Machine-learning estimates, not calculations

surrogate r²SCAN+rVV10 predicts that P63/mmc Zn(0001) on P21/m Ta2Se3(10-1) has a work of separation of 0.6 J/m². surrogate r²SCAN+rVV10 gives Pmmn CuTe(001) on P-3m1 Sm2O2Se(01-11) (remark: this method failed a lab check: work of separation) a work of separation of 0.2 J/m². surrogate r²SCAN+rVV10 predicts that the cubic ZrB₁₂(100)/tetragonal TlAlF₄(001) interface (remark: this method failed a lab check: work of separation) has a work of separation of 0.5 J/m². surrogate r²SCAN+rVV10 predicts that ScB₂(10−11) (aluminium diboride structure) covered by Nb(110) (remark: this method has passed no lab check, and failed one on pairs that react) has a work of separation of 3.5 J/m². surrogate r²SCAN+rVV10 gives the cubic Ti₃InN(100)/tetragonal SrGa₄(103) interface a work of separation of 2.2 J/m². surrogate r²SCAN+rVV10 gives the tetragonal ZnAl₂Se₄(100)/tetragonal BaSrTi₂O₆(110) [perovskite (100)] interface a work of separation of 0.4 J/m². surrogate r²SCAN+rVV10 predicts that P4/mmm MnGa(001) on Pnma PdGe(011) has a work of separation of 2.7 J/m². surrogate r²SCAN+rVV10 predicts that the tetragonal FeNi(100)/orthorhombic MoGe₂(001) interface has a work of separation of 3.7 J/m². surrogate r²SCAN+rVV10 predicts that the orthorhombic Ni₂Ge(001)/tetragonal CuBSe₂(101) interface (remark: this method failed a lab check: work of separation) has a work of separation of 2.1 J/m². surrogate r²SCAN+rVV10 predicts that the cubic Rh(111)/tetragonal BaWO₄(001) interface (remark: this method failed a lab check: work of separation) has a work of separation of 0.9 J/m². surrogate r²SCAN+rVV10 predicts that Cu(111) on InTaO4(−111) (wolframite structure) (remark: this method failed a lab check: a work of adhesion's change between two substrates) has a work of separation of 1.1 J/m². surrogate r²SCAN+rVV10 gives Fm-3m NbN(100) on P63/mmc Be(0001) a work of separation of 2.1 J/m². surrogate r²SCAN+rVV10 predicts that TiSi₂(001) (C49 structure) covered by Tl(0001) (remark: this method has passed no lab check, and failed one on pairs that react) has a work of separation of 1.2 J/m². surrogate r²SCAN+rVV10 gives the orthorhombic ZrTe₅(010)/cubic PtSn₂(111) interface a work of separation of 0.4 J/m². surrogate r²SCAN+rVV10 gives P-6m2 WC(10-10) on Fm-3m Co2FeSi(111) a work of separation of 5 J/m². surrogate r²SCAN+rVV10 predicts that the cubic CoGa(110)/cubic YZn(110) interface has a work of separation of 2.9 J/m².